Ag3(AsF6)Br2 (C2/m) by ML-r2SCAN => electronic contribution to the polarizability 22.4 Å³ per formula unit
HgBeS₂ (Pna2₁, #33) by ML-r2SCAN => electronic contribution to the polarizability 12.1 Å³ per formula unit
Ba2SnTe4 (P21/c) by ML-r²SCAN and r²SCAN+rVV10 => electronic contribution to the polarizability 43.9 Å³ per formula unit
Fr₃Bi₂Cl₉ (P3̄m1, #164) by ML-HSE06 => electronic contribution to the polarizability 50.1 Å³ per formula unit
ZnGaAlTeSe₃ (P1, #1) by ML-HSE06 => electronic contribution to the polarizability 27.5 Å³ per formula unit
Sc₄Al₃GaO₁₂ (I4₁/amd, #141) by ML-HSE06 => electronic contribution to the polarizability 23.4 Å³ per formula unit
Tl₃TaSe₂C₂ (Cmm2, #35) by ML-r2SCAN => electronic contribution to the polarizability 32.6 Å³ per formula unit
cesium tetrafluoroaurate (CsAuF₄) (Immm, #71) by ML-r²SCAN and HSE06 => electronic contribution to the polarizability 8.8 Å³ per formula unit
Cs₂SnSeS₂ (P1̄, #2) by ML-r²SCAN+rVV10 and PBEsol+U => electronic contribution to the polarizability 26.3 Å³ per formula unit
SrBNbO₅ (C2/c, #15) by ML-HSE06 => electronic contribution to the polarizability 11.3 Å³ per formula unit
ZnFeGaO4 (Imma) by ML-HSE06 => electronic contribution to the polarizability 9.1 Å³ per formula unit
Ba5(BO3)3Br (C2221) by ML-HSE06 => electronic contribution to the polarizability 31.1 Å³ per formula unit